Estimates, from a fitted model

Columns: ML-estimated ΔH_f [eV/atom]; ML-estimated incompressibility [GPa]
Er5Si3 (erbium silicide): -0.84 79
Ga2GeO5 (#62): -2.15 140
Na2SrSm2TeSe4: -1.88 38
YBrO: -3.31 43
Bi2PtO4 (bismuth platinum oxide): -1.10 65
BaTl2Sb2Cl2O10: -1.42 47
Nb2W intermetallic: -0.03 220
YbIO: -2.75 40
Au3Ru intermetallic: 0.24 180
SeF6: -1.62 6.9
Sr(BH4)2: -0.36 25
Ca5Ge3F22: -3.48 51
GdRhO3 (gadolinium rhodium oxide): -2.45 190
Pd2PtGa intermetallic: -0.50 200
IrLuO3 (iridium lutetium oxide): -2.31 220
HoAlHI5: -1.09 12